Surrogate-model predictions

Calculations on F-43m BeTe(110) on P3121 BaZnO2(10-10) with surrogate r2SCAN+rVV10 yield a work of separation of 1.52 J/m².

Calculations on Nb(110)/ZnWO4(010) (wolframite structure) with surrogate r2SCAN+rVV10 (remark: this method failed a lab check: a work of adhesion's change between two substrates) yield a work of separation of 2.1 J/m².